Surrogate-model predictions

formula & symmetry & case & theory & migration barrier [eV] \\
\hline
zircon-type ZrSiO$_{4}$ & - & migration of the Ni interstitial, +3 charge state & ML-r2SCAN & 0.6 \\
3C-silicon carbide & - & migration of the N interstitial, +3 charge state & estimated r2SCAN & 2.47 \\
C54 titanium disilicide & - & diffusion of Ti-site O via Ti vacancies & surrogate r2SCAN & 4.32 \\
diamond-cubic silicon & - & diffusion of Si-site Hf via Si vacancies, -1 charge state & estimated HSE06 & 2.41 \\
zinc-blende ZnS & - & migration of the Hf interstitial, +1 charge state & ML-r2SCAN & 1.22 \\
zinc-blende ZnTe & - & migration of the Ru interstitial, +1 charge state & estimated HSE06 & 0.79 \\
garnet YAG & - & diffusion of O-site S via O vacancies, neutral & ML-predicted HSE06 & 3.76 \\
rutile tin dioxide & - & diffusion of Sn-site Ba via Sn vacancies, -6 charge state & surrogate HSE06 & 2.8 \\
rock-salt tantalum carbide & - & diffusion of C-site Sn via C vacancies & surrogate r2SCAN & 4.72 \\
α-quartz silica & - & migration of the Ag interstitial, +2 charge state & estimated r2SCAN & 0.25 \\
α-quartz germanium dioxide & - & migration of the W interstitial, neutral & ML-HSE06 & 1.81 \\
TiO2 & P42/mnm & Re migration by the interstitial mechanism, rutile, charge +3 & estimated HSE06 & 2.04 \\